{"formula": "Na8Sr3Ca3Si4N12", "sg": "P2", "xc": "ML-DFT (r2SCAN)", "formation energy [eV/atom]": -0.87}
{"formula": "AuSe (2L)", "xc": "ML-r2SCAN+rVV10", "remark": "this method failed a lab check", "work of separation [J/m²]": 0.400}
{"formula": "WMnAs2", "sg": "Pmn2_1, no. 31", "xc": "ML-DFT (r2SCAN)", "plasma frequency [eV]": 2.08}
{"formula": "Mg3Zn3CdIr2S10", "sg": "Ibam, no. 72", "case": "Zn vacancy (V_Zn), in the growth that favours it most", "xc": "ML-r2SCAN with HSE06 band edges", "remark": "further charges may be stable", "formation energy with Fermi level in mid gap [eV]": 0.24}